Properties predicted by machine learning for materials that may not exist.

ML-r²SCAN gives a neutral vacancy on the Rh sublattice in tetragonal SrRh8 (space group I4/mmm) (Rh-rich regime) a defect formation enthalpy ΔH_f of 0.7 eV.
ML-r²SCAN predicts that a neutral vacancy on the Se sublattice in orthorhombic Al2Se3O12 (space group Pbcn) (Se-rich regime) has a defect formation enthalpy ΔH_f of 6.8 eV.
ML-r²SCAN+rVV10 predicts that a neutral vacancy on the Se sublattice in triclinic Nb2Se9 (space group P-1) (Se-rich regime) has a defect formation enthalpy ΔH_f of 0.7 eV.
ML-r²SCAN predicts that a neutral vacancy on the Rh sublattice in rhombohedral ZnCuRhMn (space group R-3m) (Rh-rich regime) has a defect formation enthalpy ΔH_f of 1.5 eV.
ML-r²SCAN predicts that a neutral vacancy on the Ca sublattice in hexagonal ScCaSi4N7 (space group P6_3mc) (Ca-rich regime) has a defect formation enthalpy ΔH_f of 7.4 eV.
ML-r²SCAN+rVV10 gives a neutral vacancy on the As sublattice in monoclinic As2Te3 (diarsenic tritelluride) (space group C2/m) (As-rich regime) a defect formation enthalpy ΔH_f of 1.1 eV.
ML-r²SCAN gives a neutral vacancy on the Sr sublattice in monoclinic SrZrO3 (strontium zirconium trioxide) (space group P2_1/c) (Sr-rich regime) a defect formation enthalpy ΔH_f of 9.7 eV.
ML-r²SCAN predicts that a neutral vacancy on the La sublattice in tetragonal Al2Zn2La (space group I4/mmm) (La-rich regime) has a defect formation enthalpy ΔH_f of 4.5 eV.
ML-r²SCAN predicts that a neutral vacancy on the Si sublattice in trigonal SiO2 (silicon(IV) oxide) (space group P3_121) (Si-rich regime) has a defect formation enthalpy ΔH_f of 15.2 eV.
ML-r²SCAN predicts that a neutral vacancy on the Bi sublattice in orthorhombic Ti3BBi (space group Cmcm) (Bi-rich regime) has a defect formation enthalpy ΔH_f of 3.3 eV.
ML-r²SCAN predicts that a neutral vacancy on the Hf sublattice in orthorhombic CaHfO3 (calcium hafnium oxide) (space group Pnma) (Hf-rich regime) has a defect formation enthalpy ΔH_f of 16.5 eV.
ML-r²SCAN predicts that a neutral vacancy on the Si sublattice in tetragonal Si3Zr5 (space group I4/m) (Si-rich regime) has a defect formation enthalpy ΔH_f of 3.7 eV.